CaLi5P3Sr in P-62m
functional: ML-r2SCAN+rVV10
hole mass: 0.53 m_e

Cu2InO2SScSe in P4mm
functional: ML-r²SCAN
hole mass: 0.96 m_e

B7H7NO3S in P-1
functional: ML-r2SCAN+rVV10
hole mass: 6.5 m_e

Na5Ag3BiPbAuS7 in P-1
functional: ML-r²SCAN
hole mass: 0.88 m_e

Ag5F12Sc2 in C2/m
functional: ML-r²SCAN
hole mass: 11.9 m_e

DyLaO6W in I4mm
functional: ML-r2SCAN, averaged at 300 K, over all directions
mean hole mass: 2.40 mₑ

Ce8Cs7FrMg4Se24 in P-6m2
functional: ML-r2SCAN+rVV10
hole mass: 3.06 m_e

AuHg2O4P in Pbam
functional: ML-r²SCAN
hole mass: 0.62 m_e

RbPH2 in C2/c
functional: ML-r²SCAN
hole mass: 1.34 m_e

H6CN2O2 in P21/m
functional: ML-r2SCAN+rVV10
hole mass: 5.6 m_e

F3KSr in P213
functional: ML-r2SCAN+U
hole mass: 14.5 m_e

RbVCd4Ru2Cl18 in Cm
functional: ML-r2SCAN+rVV10
hole mass: 6.7 m_e

Cr3Mg2S8V in R-3m
functional: ML-r2SCAN+rVV10
hole mass: 3.4 m_e

MgO4Pu in Cmmm
functional: ML-r²SCAN
hole mass: 3.3 m_e

Ti3WN6 in P-4n2
functional: ML-r2SCAN, averaged at 300 K, over all directions
mean hole mass: 1.06 mₑ

O10OsRa2Sb in Cmcm
functional: ML-r²SCAN
hole mass: 8.3 m_e